Properties predicted by machine learning for materials that may not exist:

At the ML-r²SCAN level, Co4CuNiTe4Se4 (F-43m) shows a sound velocity vT (shear mode) of 2.1 km s⁻¹.
According to ML-r²SCAN, Sn5Pt6Al (Immm) has a sound velocity vT (shear mode) of 1.8 km s⁻¹.
According to ML-r²SCAN, Zn3Cu2Rh (Cmmm, #65) has a sound velocity vT (shear mode) of 2.3 km s⁻¹.
According to ML-r²SCAN, YCoGe4Ru8 (P4_2/mnm, #136) has a sound velocity vT (shear mode) of 2.9 km s⁻¹.
At the ML-r²SCAN level, RhIr2Ga2Sr6O16 (C2/m, #12) shows a sound velocity vT (shear mode) of 3.2 km s⁻¹.
According to ML-r²SCAN, PbGeS2 (Pmn2_1, #31) has a sound velocity vT (shear mode) of 1.8 km s⁻¹.
According to ML-r²SCAN, RaSnP2O8 (C2/m, #12) has a sound velocity vT (shear mode) of 2.9 km s⁻¹.
At the ML-r²SCAN level, ZnAuPd6 (C2/m, #12) shows a sound velocity vT (shear mode) of 1.9 km s⁻¹.